# A fitted model's guesses for known or invented materials (not first-principles results)

* gallium oxide (GaO) (P63/mmc), P on the O site (P_O), in the growth regime where the defect forms most readily: ML-r2SCAN+rVV10 with HSE06 band edges (remark: further charges may be stable) formation energy with Fermi level in mid gap 2.5 eV
* In0.75Ga0.25As/GaP on GaAs(001): ML-HSE06 with spin–orbit coupling (remark: this method failed a lab check) hole barrier from the first layer into the second 0.5 eV
* Ir(111)/cubic CdS(111)A interface: ML-r2SCAN+rVV10 with HSE06 band edges (remark: this method failed a lab check) electron barrier 0.7 eV
* amorphous 77.6HfO2-17.6Al2O3-4.7ZrO2 (mol%): ML-r2SCAN with HSE06's shift (remark: a learned potential made the glass; this method failed a lab check) estimated Tauc gap 5.6 eV
* (310)-oriented S4 Sb1 Th5 surface (I4/m): ML-r²SCAN work function 2.6 eV
* NbSe2(0001)/BaMg2P2(0001) interface: ML-r2SCAN+rVV10 with HSE06 band edges (remark: this method failed a lab check) electron barrier 1.4 eV
* F6 Rb2 Si1 (Fm-3m): ML-r²SCAN bulk modulus 21 GPa
* barium lithium bismuth phosphide (Ba9Li3Bi6P) (C2): ML-HSE estimated band gap 1.1 eV